ML-PBEsol+U predicts that orthorhombic BaBiFeTiO₆ in Pmc2₁ has a static dielectric constant of 45.8.

ML-r2SCAN gives the orthorhombic MgAlON(110) surface in Pmc2₁ (from the bulk band edges) an ionization potential of 5.09 eV.

ML-r2SCANh predicts that monoclinic CdGa₁₅As₁₅Te in Cm has a formation energy of -0.45 eV/atom.

ML-r2SCAN gives rhombohedral Ag₇Hf₆F₃₁ in R3̄ an electron effective mass of 0.62 m_e.

ML-HSE06 predicts that monoclinic Sb₇H₈BiBr₃Po in P2₁/c has a predicted band gap of 1.25 eV.

ML-r2SCAN predicts that the orthorhombic Tb₃Cu₄Sn₄(110) surface in Immm has a surface energy of 1.21 J/m2.

ML-r2SCAN with HSE06 band edges predicts that a gallium antisite on the nitrogen site in hexagonal GaN in P6₃mc (remark: further charges may be stable) has a transition level above valence band (+1/0) of 2.05 eV.

ML-r2SCAN+rVV10 gives a neutral vacant cadmium site in cubic ordered Mg₀.₇₅Cd₀.₂₅Te in P4̄3m (Cd-rich growth conditions) a formation energy of 3.52 eV.

ML-r2SCAN+U and HSE06 predicts that MgTiF6 in R-3 has an electronic permittivity of 2.13.

ML-r2SCAN with HSE06 band edges gives AlP(001) with an Au₃In overlayer (remark: this method failed a lab check) an electron barrier of 0.97 eV.

ML-r2SCAN gives tetragonal DyCuSb₂ in P4/nmm a resistivity at 300 K of 21.4 μΩ cm.

an ML model of the study of adsorption in HSE06 (starting from r2SCAN+rVV10's structures) gives the trigonal Rb₂HfF₆(0001) surface in P3̄m1 an adsorption energy of H by HSE06 of 2.29 eV.

ML-r2SCAN predicts that the tetragonal LaSn₂Te₂(110) surface in I4/mmm has a work function of 3.90 eV.

ML-r2SCAN gives the (331) surface of Pd2YAl in Fm-3m an adsorption energy of N by r2SCAN of -1.19 eV.

ML-r2SCAN+rVV10 predicts that a two-layer MnCoTe₄ slab (remark: this method failed a lab check) has a work of separation of 0.512 J/m².

ML-r2SCAN+rVV10 with HSE06 band edges gives Y₂O₃(110) with a ZrAl₃(001) overlayer (remark: this method failed a lab check) an electron barrier of 1.40 eV.

ML-r2SCAN with HSE06 band edges predicts that Na on Ca's site in CaSiAs2 in I-42d (in the growth that favours it most) (remark: further charges may be stable) has a formation energy with Fermi level in mid gap of -0.22 eV.

ML-HSE06 gives amorphous Al₂₆.₁Y₇.₄Si₅.₄O₆₁.₁ (remark: a learned potential made the glass) a predicted gap with tail states of 5.40 eV.

ML-r2SCAN predicts that Sr3Ac2La10O30 in P1 (at 300 K) has an isotopically pure lattice thermal conductivity of 2.47 W/(m K).

ML-r2SCAN gives triclinic Sr₂AgZn₄Ga₃ in P1̄ a bulk modulus of 58 GPa.

ML-HSE06 gives tetragonal Ti₂FeO₆ in P4₂/mnm an electronic permittivity of 7.68.

ML-r2SCAN+rVV10 gives Te(101̄0)/RhF₃(101̄4) (remark: this method failed a lab check) a work of separation of 1.44 J/m².

ML-r2SCAN+rVV10 gives tetragonal Ag₂SnCl₄ in I4/mmm an electron effective mass of 0.48 m_e.

ML-HSE06 predicts that the monoclinic K₄Na₃LiSi₈(101̄) surface in P2₁/c (from the bulk band edges) has an ionization potential of 2.97 eV.